NbPd9Sn2 (P4/mmm, tetragonal) / ML-r2SCAN, quasi-harmonic to first order / mean linear thermal expansion at 300 K by r2SCAN: 12.2 10⁻⁶/K
LaYIrGa (Amm2) / ML-r2SCAN, quasi-harmonic to first order / mean linear thermal expansion at 300 K by r2SCAN: 11.2 10⁻⁶/K
HfCr3NiAs5 (P63mc, hexagonal) / ML-r2SCAN, quasi-harmonic to first order / mean linear thermal expansion at 300 K by r2SCAN: 11.0 10⁻⁶/K
Li4AuGa2 (R-3m) / ML-r2SCAN, quasi-harmonic to first order / mean linear thermal expansion at 300 K by r2SCAN: 28.3 10⁻⁶/K
SrRhSn3 (I4mm, tetragonal) / ML-r²SCAN / mean linear thermal expansion at 300 K: 13.2 ppm/K
CaZn3As4O14 (Cc, monoclinic) / ML-r²SCAN / mean linear thermal expansion at 300 K: 7.1 ppm/K
Hf2Sn9CO24 (Immm) / ML-r²SCAN / mean linear thermal expansion at 300 K: 3.5 ppm/K
BaSr2O3 (P-3m1, trigonal) / ML-r²SCAN / mean linear thermal expansion at 300 K: 13.5 ppm/K
Ge7IrRu15O54 (F222) / ML-r2SCAN, quasi-harmonic to first order / mean linear thermal expansion at 300 K by r2SCAN: 4.2 10⁻⁶/K
Ti2GaSi3 (Amm2, orthorhombic) / ML-r²SCAN / mean linear thermal expansion at 300 K: 9.9 ppm/K
Ba2HfReN5 (Pnma, orthorhombic) / ML-r2SCAN, quasi-harmonic to first order / mean linear thermal expansion at 300 K by r2SCAN: 9.5 10⁻⁶/K
Na13InGePb2 (P312, trigonal) / ML-r2SCAN, quasi-harmonic to first order / mean linear thermal expansion at 300 K by r2SCAN: 36.1 10⁻⁶/K
ZnCu26Si9Sn4S36O4 (P21/c, monoclinic) / ML-r²SCAN / mean linear thermal expansion at 300 K: 10.8 ppm/K
LiW (Pnma, orthorhombic) / ML-r2SCAN, quasi-harmonic to first order / mean linear thermal expansion at 300 K by r2SCAN: 15.3 10⁻⁶/K
Mg4P6N12Se (P-1, triclinic) / ML-r2SCAN, quasi-harmonic to first order / mean linear thermal expansion at 300 K by r2SCAN: 2.9 10⁻⁶/K
K2Rh2NpS6 (C2/m) / ML-r2SCAN+rVV10, quasi-harmonic to first order / mean linear thermal expansion at 300 K by r2SCAN: 12.3 10⁻⁶/K
Al2Sn2Hg2Pd2Au (P63/mmc) / ML-r2SCAN, quasi-harmonic to first order / mean linear thermal expansion at 300 K by r2SCAN: 15.3 10⁻⁶/K
Ca3Fe4P4 (R-3m, rhombohedral) / ML-r²SCAN / mean linear thermal expansion at 300 K: 12.7 ppm/K
Ta4Ti14Ge3AsC2 (P4/nmm, tetragonal) / ML-r²SCAN / mean linear thermal expansion at 300 K: 7.2 ppm/K
VPd3 (I4/mmm) / ML-r2SCAN, quasi-harmonic to first order / mean linear thermal expansion at 300 K by r2SCAN: 11.9 10⁻⁶/K
Fr2Cd3Re3O14 (P3m1, trigonal) / ML-r2SCAN, quasi-harmonic to first order / mean linear thermal expansion at 300 K by r2SCAN: 14.3 10⁻⁶/K
FeAgB2 (Pmmn, orthorhombic) / ML-r2SCAN, quasi-harmonic to first order / mean linear thermal expansion at 300 K by r2SCAN: 10.6 10⁻⁶/K
TiTaMo (Cm, monoclinic) / ML-r2SCAN, quasi-harmonic to first order / mean linear thermal expansion at 300 K by r2SCAN: 6.6 10⁻⁶/K
ScCrN (Fm-3m) / ML-r²SCAN / mean linear thermal expansion at 300 K: 7.6 ppm/K
V3Zr3Sn2 (Ia-3d, cubic) / ML-r2SCAN, quasi-harmonic to first order / mean linear thermal expansion at 300 K by r2SCAN: 9.2 10⁻⁶/K
CTi (Fd-3m, cubic) / ML-r²SCAN / mean linear thermal expansion at 300 K: 5.7 ppm/K
gallium orthotantalate (C2/m, monoclinic) / ML-r²SCAN / mean linear thermal expansion at 300 K: 3.3 ppm/K
LaSi5 (C2/m, monoclinic) / ML-r2SCAN, quasi-harmonic to first order / mean linear thermal expansion at 300 K by r2SCAN: 9.7 10⁻⁶/K
CrIrSb (P3m1, trigonal) / ML-r2SCAN, quasi-harmonic to first order / mean linear thermal expansion at 300 K by r2SCAN: 10.3 10⁻⁶/K
Ti3C (P3m1, trigonal) / ML-r2SCAN, quasi-harmonic to first order / mean linear thermal expansion at 300 K by r2SCAN: 6.2 10⁻⁶/K
Cd2MnO4 (Pbam) / ML-r2SCAN, quasi-harmonic to first order / mean linear thermal expansion at 300 K by r2SCAN: 9.2 10⁻⁶/K
MgCo (P4/mmm) / ML-r²SCAN / mean linear thermal expansion at 300 K: 15.7 ppm/K